Surrogate-model predictions

Crystal & Symmetry & System & Functional & Remark & Result \\
\hline
InGaZnO4 & P2/m & Ag_Ga-O_i pair, an ordered alloy & ML-predicted HSE06 & shallow levels aren't counted & -1/-2 level relative to the VBM 1.93 eV \\
monoclinic ZrO2 & P21/c & first-neighbour pair formed by Te on the O sublattice and Ba occupying one Zr site & estimated HSE06 & shallow levels aren't counted & location of ε(+4/+2) above the valence band edge 1.32 eV \\
tetragonal SrTiO3 & - & nearest-neighbour configuration of Na at an interstitial site and the W_Ti substitutional defect & ML-estimated HSE06 & shallow levels aren't counted & +2/+1 level relative to the VBM 3.21 eV \\
Hf0.5Zr0.5O2 in hafnia's polar orthorhombic form, with Hf and Zr in alternate (001) planes & - & Sr substituting for Hf beside substitutional Ag on the Zr sublattice & ML-HSE06 & shallow levels aren't counted & ε(-3/-4) above the valence band maximum 2.1 eV \\
wurtzite GaN & P63mc & interstitial Be next to interstitial Be & ML-predicted HSE06 & shallow levels aren't counted & position of the +4/+2 level above the VBM 2.53 eV \\
bixbyite Y2O3 & - & Sr occupying one Y site immediately neighbouring one Mg atom in place of a host Y atom & ML-predicted HSE06 & shallow levels aren't counted & ε(0/-1) referenced to the valence band edge 1.3 eV \\
silicon & - & Na_i defect and Cr at an interstitial site side by side & estimated HSE06 & shallow levels aren't counted & transition level above valence band (+2/+1) 0.66 eV \\
anatase (TiO2) & - & nearest-neighbour configuration of a vacancy left by a missing Ti atom and substitutional P on the O site & estimated HSE06 & shallow levels aren't counted & transition level for -1/-5 relative to the VBM 3.33 eV \\
Si2N2O & Cmc21 & complex of lanthanum on the silicon site and niobium replacing a silicon atom & ML-predicted HSE06 & shallow levels aren't counted & position of the +1/0 level above the VBM 1.09 eV \\
zincite (ZnO) & - & one Li atom in an interstitial position adjacent to the H_i defect & ML-predicted HSE06 & shallow levels aren't counted & transition level above valence band (+2/0) 2.52 eV \\
beta-Ga2O3 & - & nearest-neighbor pair of a W atom occupying a Ga site and substitutional Al on the Ga sublattice & ML-estimated HSE06 & shallow levels aren't counted & transition level above valence band (+1/0) 3.54 eV \\
cubic BN & - & hafnium in place of one boron atom beside substitutional boron on the nitrogen sublattice & ML-HSE06 & shallow levels aren't counted & +1/0 charge-state transition energy above the VBM 1.89 eV \\
hafnon, HfSiO4 & - & Cd at a site normally held by Hf directly beside the Te_O substitutional defect & ML-predicted HSE06 & shallow levels aren't counted & E(+1/0) − E_VBM 1.64 eV \\
zinc-blende GaP & - & F_P-Si_Ga complex & ML-predicted HSE06 & shallow levels aren't counted & transition level above valence band (+3/+2) 0.48 eV \\
2H-MoS2 & - & N substituting for S and interstitial F on neighbouring sites & surrogate HSE06 & shallow levels aren't counted & E(-1/-2) − E_VBM 0.71 eV \\
A-La2O3 & - & Ge_La substitution beside a B atom occupying a La site & ML-predicted HSE06 & shallow levels aren't counted & +2/+1 level relative to the VBM 0.78 eV \\